Estimated by a model fitted to DFT

{"compound": "YNi2(111) covered by PdHg(110)", "method": "surrogate r2SCAN+rVV10", "W_sep [J m⁻²]": 2.83}
{"compound": "BaSrTi2O6(110) [perovskite (100)] covered by MgAs4(100)", "method": "surrogate r2SCAN+rVV10", "W_sep [J m⁻²]": 0.67}
{"compound": "AlN(0001)A covered by PtSi(100)", "method": "surrogate r2SCAN+rVV10", "remark": "this method failed a lab check: work of separation", "W_sep [J m⁻²]": 4.03}
{"compound": "Na(110) on TaN-ended Ta2N(11−21) (ε-Fe2N structure)", "method": "surrogate r2SCAN+rVV10", "remark": "this method has passed no lab check, and failed one on pairs that react", "W_sep [J m⁻²]": 1.2}
{"compound": "SnF3(100) covered by Ba3P4(110)", "method": "surrogate r2SCAN+rVV10", "W_sep [J m⁻²]": 0.97}
{"compound": "P21/c Pd7Se2(001) on C2/m As2Te3(001)", "method": "surrogate r2SCAN+rVV10", "remark": "this method failed a lab check: work of separation", "W_sep [J m⁻²]": 1.54}
{"compound": "Be2C(111) covered by c-BN(100)", "method": "surrogate r2SCAN+rVV10", "W_sep [J m⁻²]": 3.26}
{"compound": "Cmcm TiSi2(001) on Fm-3m Ag(110)", "method": "surrogate r2SCAN+rVV10", "W_sep [J m⁻²]": 1.93}
{"compound": "Fd-3m NdMg2(111) on Pmmn Cu3Al(100)", "method": "surrogate r2SCAN+rVV10", "W_sep [J m⁻²]": 2.4}
{"compound": "P-3m1 Sb2Te(0001) on C2221 Y3TaO7(110)", "method": "surrogate r2SCAN+rVV10", "remark": "this method failed a lab check: work of separation", "W_sep [J m⁻²]": 0.39}
{"compound": "CuRhO2(01-12) covered by MgF2(100)", "method": "surrogate r2SCAN+rVV10", "W_sep [J m⁻²]": 0.85}
{"compound": "InBr(010) covered by rhombohedral MoS2(0001)", "method": "surrogate r2SCAN+rVV10", "W_sep [J m⁻²]": 0.3}